Surrogate-model predictions

ML-estimated HSE06 run on ZrSiO₄ [I4₁/amd], nearest-neighbor P_Zr–Na_Si pair finished: binding energy (positive if they attract) (Na_Si(+1) + P_Zr(+1) → Na_Si–P_Zr(+2)) = 1.36 eV